Machine-learning estimates, not calculations

With ML-predicted r²SCAN+rVV10, we obtain for P6/mmm YCu5(0001) on I-42m Cu2CdSiTe4(001) (remark: this method failed a lab check: work of separation) an ideal work of separation (W_sep) of 1.68 J m-2.
With ML-predicted r²SCAN+rVV10, we obtain for Pm-3m TiRe(100) on R-3m NaRhO2(10-14) (remark: this method failed a lab check: work of separation) an ideal work of separation (W_sep) of 4.56 J m-2.
Calculations on a ZnGa₂S₄(100) (I4̄)/WO₃(001) (P4/nmm) stack with ML-predicted r²SCAN+rVV10 yield an ideal work of separation (W_sep) of 0.21 J m-2.
With ML-predicted r²SCAN+rVV10, we obtain for a HfB₂(101̄1) (P6/mmm)/HfRu(110) (Pm3̄m) stack an ideal work of separation (W_sep) of 4.83 J m-2.
With ML-predicted r²SCAN+rVV10, we obtain for an YPt₂(100) (Fd3̄m)/K(100) (Im3̄m) stack an ideal work of separation (W_sep) of 1.33 J m-2.
With ML-predicted r²SCAN+rVV10, we obtain for a Ta₂B(001) (I4/mcm)/Nb₃Au(100) (Pm3̄n) stack an ideal work of separation (W_sep) of 4.81 J m-2.
Calculations on P4/mbm V3B2(100) on P63/mmc V2AlC(0001) with ML-predicted r²SCAN+rVV10 yield an ideal work of separation (W_sep) of 5.21 J m-2.
Calculations on an Au(100) (Fm3̄m)/V₆Si₅(110) (Ibam) stack with ML-predicted r²SCAN+rVV10 yield an ideal work of separation (W_sep) of 2.95 J m-2.